Rough figures, taken from calculations and perturbed at random

Q: What does approximate HSE06 give for C at an O site in ferroelectric orthorhombic HfO2?
A: The (+1/-1) level measured from the valence band maximum is 3.1 eV.

Q: What does approximate HSE06 give for the first-neighbour pair formed by Cl substituting for O and Hf substituting for Al in alpha-Al2O3 [R-3c]?
A: The transition level for +2/+1 relative to the VBM is 6.26 eV.

Q: What does approximate HSE06 give for the V_N-H_i complex in h-BN [P63/mmc]?
A: The binding energy (positive if they attract) (Fermi level at mid-gap) is 3.04 eV.

Q: What does approximate HSE06 give for migration of interstitial aluminum in ZnTe [F-43m] (zinc-blende, charge +1)?
A: The energy barrier for diffusion (excluding formation) (in all three dimensions) is 1.12 eV.

Q: What does approximate HSE06 give for the 1NN complex of the Ga-on-Si substitution with the K_i defect in quartz (SiO2) [P3221]?
A: The binding energy of the pair in charge state +1 is 0.37 eV.

Task: estimate the approximate HSE06 result for substitutional In on the Ga site immediately neighbouring interstitial H in wurtzite GaN.
Answer: energy lowering upon pairing, In_Ga(0) + H_i(+1) → In_Ga–H_i(+1) 0.25 eV

Task: estimate the approximate HSE06 result for the 1NN complex of substitutional B on the Si site with the Au-on-Si substitution in diamond cubic Si [Fd-3m].
Answer: E(+1/0) − E_VBM 0.29 eV

Q: What does approximate HSE06 give for the F_O substitutional defect immediately neighbouring one Al atom in place of a host Hf atom in Hf0.5Zr0.5O2 in hafnia's polar orthorhombic form, with Hf and Zr in alternate (001) planes?
A: The transition level above valence band (-1/-2) is 5.67 eV.

Task: estimate the approximate r2SCAN result for gallium migration by the vacancy mechanism in Ge [Fd-3m] (diamond-cubic, on Ge's site, paired with a vacancy of Ge, charge -2, unpaired electrons: 1) (remark: The final single points moved r2SCAN's barrier by -0.14 eV, so it depends on the k-points, or on which electronic state a run finds; At the lowest form or the saddle a carrier is only weakly bound, and spreads over much of the supercell; The program warned of excitonic_instability at the lowest form or on the highest hop, so an electronic state may not be the lowest).
Answer: migration enthalpy (in all three dimensions) 0.76 eV

Q: What does approximate HSE06 give for the -1 state of N on Si moving with a neighbouring V_Si in SiC (3C, unpaired electrons: 2)?
A: The migration barrier (in all three dimensions) is 6.04 eV.

Task: estimate the approximate r2SCAN result for mobile interstitial Mo in charge state +2 in rhombohedral LiTaO3 (unpaired electrons: 2).
Answer: energy barrier for diffusion (excluding formation) (in all three dimensions) 2.77 eV

Task: estimate the approximate r2SCAN result for the 0 state of the Ge interstitial in wurtzite AlN.
Answer: migration barrier (within the (0 0 1) plane) 0.94 eV